Learned estimates of DFT results for known or invented materials (not simulated directly)

formula	space group	method	ωp [eV]
rhombohedral ErCoGe4PtAu6	R-3m	ML-r²SCAN	4.0